{"compound": "AlCrMnS₄", "space_group": "Imma, orthorhombic", "system": "calculated at 300 K", "method": "ML-r²SCAN", "median speed (heat carriers) [km/s]": 3.45}
{"compound": "CaNiO₇P₂", "space_group": "P1̄, triclinic", "system": "calculated at 300 K", "method": "ML-r²SCAN", "median speed (heat carriers) [km/s]": 3.10}
{"compound": "Cu2HgSiS4", "space_group": "I-42m", "system": "at 300 K", "method": "ML-r²SCAN", "median speed (heat carriers) [km/s]": 1.95}
{"compound": "CdCuKS₂", "space_group": "Cmme, orthorhombic", "system": "calculated at 300 K", "method": "ML-r2SCAN+rVV10", "median speed (heat carriers) [km/s]": 1.58}